A fitted model's guesses for known or invented materials (not calculations):

With ML-DFT (r2SCAN), we obtain for K2ZnSiTe4 (P21/c) (temperature: 300) a mean lattice thermal conductivity with one isotope of each element at 300 K by the Boltzmann equation in r2SCAN of 0.37 W/(m K). With ML-r²SCAN+rVV10, we obtain for LiHoS$_2$ (R$\bar{3}$m, no. 166) (at 300 K) an isotopically pure lattice thermal conductivity of 3.10 W/(m K).